Approximate values from a learned model (not calculations):

HfZrO4 (C2/m), (100) surface
functional: ML-DFT (r2SCAN)
surface energy σ: 0.92 J m-2

AlAsSb (Sb fraction 0.6875)/AlAsSb (Sb fraction 0.3125) heterojunction grown on In$_{0.25}$Ga$_{0.75}$As(110)
functional: ML-HSE06 + SOC
remark: this method failed a lab check
E$_{c}$(AlAs$_{0.6875}$Sb$_{0.3125}$) - E$_{c}$(AlAs$_{0.3125}$Sb$_{0.6875}$): 0.11 eV

ML antimonene/Re(10$\bar{1}$0) interface
functional: ML-r²SCAN+rVV10
work of adhesion W$_{adh}$ for rigid separation: 3.23 J m-2

C$_{4}$H$_{6}$HgN$_{8}$ (I4$_{1}$/a), temperature: 300
functional: ML-DFT (r2SCAN)
Tr(κ$_{L}$)/3 of the isotopically pure material at 300 K (BTE, r2SCAN functional): 0.78 W m-1 K-1

CaGeO3/LaAl0.75Y0.25O3 on NaTa0.5Sb0.5O3(001)
functional: an ML model of a dielectric-dependent hybrid + SOC
remark: this method failed a lab check
E$_{v}$(CaGeO$_{3}$) - E$_{v}$(LaAl$_{0.75}$Y$_{0.25}$O$_{3}$): -0.36 eV

YZrCo$_{2}$ (Cmmm)
functional: ML-DFT (PBEsol)
K$_{0}$: 114 GPa

Zn$_{2}$Cu$_{3}$SbIrAu$_{3}$ (P4/mmm)
functional: ML-DFT (r2SCAN)
formation energy from the elements: -0.07 eV/atom

HfO$_{2}$–Al$_{3}$Hf interface
functional: ML-DFT (r2SCAN)
remark: a learned potential made the glass; this method failed a lab check
gate electrode EWF: 3.50 eV